Machine-learning estimates, not calculations

crystal, method, remark, work of separation [J/m2]
Im-3m Ta(110) on Pnma ScAlO3(100), surrogate r2SCAN+rVV10, this method failed a lab check: work of separation, 2.2
R-3m PtTe(0001) on P6/mmm ScB2(0001), surrogate r2SCAN+rVV10, -, 2.2
R-3m Pt3Te4(0001) on Pm-3m FeNi3(100), surrogate r2SCAN+rVV10, -, 2.1
Fe(110) (Im-3m)/Pd3Sn(111) (Pm-3m) stack, surrogate r2SCAN+rVV10, -, 3.7
NiAl(111) (Pm-3m)/Nd2O3(0001) (P-3m1) stack, surrogate r2SCAN+rVV10, this method failed a lab check: work of separation, 2.3
Cs2SnCl6(111) (Fm-3m)/Cs2PbCl6(111) (Fm-3m) stack, surrogate r2SCAN+rVV10, -, 0.3
Ti2N(110) (P4_2/mnm)/Ir(110) (Fm-3m) stack, surrogate r2SCAN+rVV10, -, 6.8
ZrAl3(001) (I4/mmm)/HfN(100) (Fm-3m) stack, surrogate r2SCAN+rVV10, -, 2.1
Co2FeAl(100) (Fm-3m)/MoP(10-10) (P-6m2) stack, surrogate r2SCAN+rVV10, -, 4.2
In(101) on TiC(001) (rock salt structure), surrogate r2SCAN+rVV10, "this method has passed no lab check, and failed one on pairs that react", 1.5
Ca3SnO(110) (Pm-3m)/SrF2(110) (Fm-3m) stack, surrogate r2SCAN+rVV10, -, 1
Ti3SiC2(0001) (P6_3/mmc)/MgSiAs2(100) (I-42d) stack, surrogate r2SCAN+rVV10, this method failed a lab check: work of separation, 3.5